C2/m ZnV2O6(10-1) on C2/c Y2SiO5(20-1) | ML-r2SCAN+rVV10 with HSE06 band edges | VBO (ZnV2O6 relative to Y2SiO5): -0.25 eV
Nb3Co8Cu [R3m] | ML-r2SCAN | intraband plasma frequency: 2.47 eV
BaZn2O3 [Immm], Cl incorporated on the O sublattice | ML-HSE06 (remark: further charges may be stable) | (0/+1) charge transition level above the VBM: 3.17 eV
cubic Ta(110) on cubic RhSi(100), lattice match 4 | ML-r2SCAN+rVV10 (remark: this method failed a lab check) | ideal work of separation (W_sep): 4.24 J m-2
As3N5 [C2/c] | ML-r2SCAN | G: 37.0 GPa
Sc14Ti3HgB42W7 [R3m] | ML-r2SCAN | intraband plasma frequency: 2.63 eV
Y2LuH3F6 [P63] | ML-HSE06 | high-frequency dielectric constant ε∞: 2.97
Ba9Ge4O [I4/m], (310) facet, from the bulk band edges | ML-r2SCAN | IP: 2.16 eV